Machine-learning estimates, not calculations

| Compound | Theory | Remark | Interfacial work of separation [J m-2] |
|---|---|---|---|
| hexagonal Sc5Ge3(0001) grown on rhombohedral KYS2(0001) | ML-predicted r2SCAN+rVV10 | this method failed a lab check: work of separation | 0.9 |
| Ga(010) on a baddeleyite-type ZrO2(111) substrate | ML-predicted r2SCAN+rVV10 | this method failed a lab check: a work of adhesion's change between two substrates | 0.7 |
| 413 MAX phase AlTi4N3(0001) grown on cubic Nb3Pt(111) | ML-predicted r2SCAN+rVV10 | - | 4.4 |
| Fd-3m YPt2(111) on Fd-3m LaRh2(111) | ML-predicted r2SCAN+rVV10 | - | 3.9 |
| Re(0001) on YB2(10−11) (aluminium diboride structure) | ML-predicted r2SCAN+rVV10 | this method has passed no lab check, and failed one on pairs that react | 3.9 |
| cubic LaPd3(100) grown on defect chalcopyrite ZnAl2Te4(100) | ML-predicted r2SCAN+rVV10 | this method failed a lab check: work of separation | 1.7 |
| hexagonal ZrB2(10-11) grown on rhombohedral RbSmSe2(10-14) | ML-predicted r2SCAN+rVV10 | this method failed a lab check: work of separation | 1.2 |
| bcc V(110) grown on orthorhombic CaMnO3(010) | ML-predicted r2SCAN+rVV10 | this method failed a lab check: work of separation | 4.8 |
| monoclinic Ta6S(001) grown on tetragonal Hf3Ge2(110) | ML-predicted r2SCAN+rVV10 | - | 4.4 |
| Fe(110) on a NbO(110) substrate | ML-predicted r2SCAN+rVV10 | this method has passed no lab check, and failed one on pairs that react | 3.5 |
| I41/a CaMoO4(001) on R-3 BaSnF6(10-10) | ML-predicted r2SCAN+rVV10 | - | 0.7 |
| hexagonal ZrNi3(10-10) grown on hexagonal SrAgP(0001) | ML-predicted r2SCAN+rVV10 | this method failed a lab check: work of separation | 2.4 |